Estimates for ideal, clean interfaces

We ran ML-r²SCAN+rVV10 on TiGe₂(010) (Fddd)/LaB₆(111) (Pm-3m) and found that its ideal work of separation (W_sep) is 1.62 J m⁻².